Estimates for ideal, clean interfaces

crystal; theory; remark; ideal work of separation (W_sep) [J m-2]
Cmcm YGe3(010) on R3m BaTiO3(11-20); ML-estimated r2SCAN+rVV10; this method failed a lab check: work of separation; 1.61
Cu2CdGeSe4(103)/CsCl(110) junction; ML-estimated r2SCAN+rVV10; -; 0.31
LiAlSi(110)/cubic CdSe(110) junction; ML-estimated r2SCAN+rVV10; -; 1.41
DyH2(110)/Sr2SnS4(100) junction; ML-estimated r2SCAN+rVV10; this method failed a lab check: work of separation; 1